Approximate values from a learned model for materials that may not exist (not first-principles results).

## Ti₂TaMo (011) surface (Immm)
ML-r²SCAN results
electron work function: 3.63 eV

## Sb(0001) deposited on N-terminated Ti₃AlN(001) (antiperovskite structure)
ML-r²SCAN+rVV10 results
remark: this method failed a lab check
ideal work of separation: 1.01 J/m^2

## amorphous Ge₁₀Sn₁₀Sb₅Se₇₅
ML-r²SCAN+rVV10 results
remark: a learned potential made the glass
elastic modulus: 16.0 GPa

## Lu2TiS5 (C2/m)
ML-r²SCAN results
bulk modulus B: 49.2 GPa